Machine-learning estimates for materials that may not exist (not calculations):

formula; space group; theory; resistivity–mean free path product along the best axis [×10⁻¹⁶ Ω m²]
Ta4W2Al3C3 (tantalum tungsten aluminum carbide); C2/c, no. 15; ML-DFT (r2SCAN); 12.6
Nb2CoNi3; P63/mmc; ML-DFT (r2SCAN); 13.8